Output of a DFT surrogate (not first-principles results)

Calculations on CaMg2Zr2O7 [Imm2] (at 300 K) with ML-r²SCAN yield a lattice thermal conductivity κL for 100 nm grains of 3.01 W m⁻¹ K⁻¹.
With ML-r²SCAN+rVV10, we obtain for ordered BaTe0.2Se0.8 [I4/m, no. 87] (calculated at 300 K) a lattice thermal conductivity κL for 100 nm grains of 3.22 W m⁻¹ K⁻¹.
With ML-r²SCAN+U, we obtain for Y2Mn2O7 [Fd-3m] (at 300 K) a lattice thermal conductivity κL for 100 nm grains of 3.95 W m⁻¹ K⁻¹.
Calculations on Ag2Cr2S6Si [C2/m, no. 12] (calculated at 300 K) with ML-r²SCAN yield a lattice thermal conductivity κL for 100 nm grains of 4.4 W m⁻¹ K⁻¹.
Calculations on Ag2MnNiO4 [P2/m, no. 10] (calculated at 300 K) with ML-r²SCAN+U yield a lattice thermal conductivity κL for 100 nm grains of 14.6 W m⁻¹ K⁻¹.
With ML-r²SCAN, we obtain for BaPr2ZnO5 [I4/mcm] (at 300 K) a lattice thermal conductivity κL for 100 nm grains of 2.30 W m⁻¹ K⁻¹.
With ML-r²SCAN, we obtain for Mo2Pd3WS8O4 [C2/c] (at 300 K) a lattice thermal conductivity κL for 100 nm grains of 3.26 W m⁻¹ K⁻¹.
With ML-r²SCAN, we obtain for Ca4O9Ta2 [P-3c1, no. 165] (calculated at 300 K) a lattice thermal conductivity κL for 100 nm grains of 3.20 W m⁻¹ K⁻¹.
Calculations on ClSeY [P213, no. 198] (calculated at 300 K) with ML-r²SCAN yield a lattice thermal conductivity κL for 100 nm grains of 1.35 W m⁻¹ K⁻¹.
With ML-r²SCAN, we obtain for Ag3P11 [Cm, no. 8] (calculated at 300 K) a lattice thermal conductivity κL for 100 nm grains of 1.17 W m⁻¹ K⁻¹.
With ML-r²SCAN, we obtain for GdNaO12P4 [P21/m, no. 11] (calculated at 300 K) a lattice thermal conductivity κL for 100 nm grains of 1.38 W m⁻¹ K⁻¹.
Calculations on YIn2Br3O3 [P21/m] (at 300 K) with ML-r²SCAN yield a lattice thermal conductivity κL for 100 nm grains of 2.13 W m⁻¹ K⁻¹.
With ML-r²SCAN+rVV10, we obtain for AgCuHgSiTe4 [I-4, no. 82] (calculated at 300 K) a lattice thermal conductivity κL for 100 nm grains of 0.67 W m⁻¹ K⁻¹.
With ML-r²SCAN, we obtain for Bi2Ir2NbY [Pmn21, no. 31] (calculated at 300 K) a lattice thermal conductivity κL for 100 nm grains of 3.68 W m⁻¹ K⁻¹.
With ML-r²SCAN+rVV10, we obtain for monoclinic chromic bromide (calculated at 300 K) a lattice thermal conductivity κL for 100 nm grains of 3.05 W m⁻¹ K⁻¹.
With ML-r²SCAN, we obtain for MgSe3Zr [R3c, no. 161] (calculated at 300 K) a lattice thermal conductivity κL for 100 nm grains of 2.19 W m⁻¹ K⁻¹.
With ML-r²SCAN+rVV10, we obtain for OSeZr [P63mc, no. 186] (calculated at 300 K) a lattice thermal conductivity κL for 100 nm grains of 6.3 W m⁻¹ K⁻¹.
Calculations on F4ORb2Se [Cmcm, no. 63] (calculated at 300 K) with ML-r²SCAN yield a lattice thermal conductivity κL for 100 nm grains of 0.71 W m⁻¹ K⁻¹.
Calculations on AlRb2Se9Ti2Tl6 [C2/m, no. 12] (calculated at 300 K) with ML-r²SCAN yield a lattice thermal conductivity κL for 100 nm grains of 0.330 W m⁻¹ K⁻¹.
Calculations on RaV2Co4O9 [Fmmm] (at 300 K) with ML-r²SCAN yield a lattice thermal conductivity κL for 100 nm grains of 2.87 W m⁻¹ K⁻¹.
With ML-r²SCAN, we obtain for Ba3H6I2Sn [P-3m1, no. 164] (calculated at 300 K) a lattice thermal conductivity κL for 100 nm grains of 1.23 W m⁻¹ K⁻¹.
Calculations on BeMgS3Zn [Cm, no. 8] (calculated at 300 K) with ML-r²SCAN+rVV10 yield a lattice thermal conductivity κL for 100 nm grains of 7.1 W m⁻¹ K⁻¹.
Calculations on InMgS4Y [Imma, no. 74] (calculated at 300 K) with ML-r²SCAN yield a lattice thermal conductivity κL for 100 nm grains of 3.17 W m⁻¹ K⁻¹.
Calculations on CoCuO11OsSr3 [P64, no. 172] (calculated at 300 K) with ML-r²SCAN+U yield a lattice thermal conductivity κL for 100 nm grains of 1.53 W m⁻¹ K⁻¹.
Calculations on ordered Al1.5Ga0.5V3FeO12 [P2, no. 3] (calculated at 300 K) with ML-r²SCAN+U yield a lattice thermal conductivity κL for 100 nm grains of 2.76 W m⁻¹ K⁻¹.
Calculations on RbMoRuBr4Cl3 [C2/m] (at 300 K) with ML-r²SCAN+U+rVV10 yield a lattice thermal conductivity κL for 100 nm grains of 0.59 W m⁻¹ K⁻¹.
Calculations on elemental nitrogen [P63/mmc, no. 194] (calculated at 300 K) with ML-r²SCAN+rVV10 yield a lattice thermal conductivity κL for 100 nm grains of 3.70 W m⁻¹ K⁻¹.
With ML-r²SCAN, we obtain for Be3O5Rb4 [C2/c, no. 15] (calculated at 300 K) a lattice thermal conductivity κL for 100 nm grains of 1.14 W m⁻¹ K⁻¹.
With ML-r²SCAN+U, we obtain for potassium trifluorocobaltate(II) [Pm-3m, no. 221] (calculated at 300 K) a lattice thermal conductivity κL for 100 nm grains of 3.18 W m⁻¹ K⁻¹.
With ML-r²SCAN, we obtain for Be4MnTe5 [R3m, no. 160] (calculated at 300 K) a lattice thermal conductivity κL for 100 nm grains of 11.6 W m⁻¹ K⁻¹.
With ML-r²SCAN+U, we obtain for CuHO5Si2 [P-1, no. 2] (calculated at 300 K) a lattice thermal conductivity κL for 100 nm grains of 4.26 W m⁻¹ K⁻¹.